# Estimates from a network trained on simulations for real and hypothetical materials

Calculations on Ni (111)/BeAl2O4 (101) with ML-r²SCAN+rVV10 with HSE06 band edges yield an electron barrier of 4.72 eV.
With ML-r²SCAN+rVV10 with HSE06 band edges, we obtain for Os (0001)/Zr-terminated SrZrO3 (101) an electron barrier of 2.34 eV.
Calculations on Co (0001)/LaScO3 (001) with ML-r²SCAN+rVV10 with HSE06 band edges yield an electron barrier of 2.25 eV.
Calculations on Co(0001) on Li3PO4(010) (lithiophosphate structure) with ML-r²SCAN+rVV10 with HSE06 band edges yield an electron barrier of 4.31 eV.
Calculations on Ir (001)/corundum-structured In2O3 (01−12) with ML-r²SCAN+rVV10 with HSE06 band edges yield an electron barrier of 0.01 eV.
With ML-r²SCAN+rVV10 with HSE06 band edges, we obtain for V (110)/α-cristobalite-structured SiO2 (101) an electron barrier of 3.17 eV.
Calculations on Ir (111)/NaF (001) with ML-r²SCAN+rVV10 with HSE06 band edges yield an electron barrier of 5.04 eV.
With ML-r²SCAN+rVV10 with HSE06 band edges, we obtain for Pt3Sn (111)/WO3 (−101) an electron barrier of 0.09 eV.
Calculations on W (110)/KMgF3 (110) with ML-r²SCAN+rVV10 with HSE06 band edges yield an electron barrier of 3.19 eV.
With ML-r²SCAN+rVV10 with HSE06 band edges, we obtain for Ir (001)/Na2O (111) an electron barrier of 2.59 eV.
With ML-r²SCAN+rVV10 with HSE06 band edges, we obtain for Li (110)/AlF3 (01−12) an electron barrier of 2.01 eV.
With ML-r²SCAN+rVV10 with HSE06 band edges, we obtain for W (110)/CaCO3 (10−14) an electron barrier of 3.24 eV.
With ML-r²SCAN+rVV10 with HSE06 band edges, we obtain for Zr (0001)/LiF (001) an electron barrier of 4.80 eV.
Calculations on Re (0001)/α-cristobalite-structured SiO2 (001) with ML-r²SCAN+rVV10 with HSE06 band edges yield an electron barrier of 3.37 eV.
With ML-r²SCAN+rVV10 with HSE06 band edges, we obtain for Rh (111)/Na2O (111) an electron barrier of 2.58 eV.
With ML-r²SCAN+rVV10 with HSE06 band edges, we obtain for Pt(111) on LaGaO3(120) (orthorhombic perovskite structure) an electron barrier of 3.11 eV.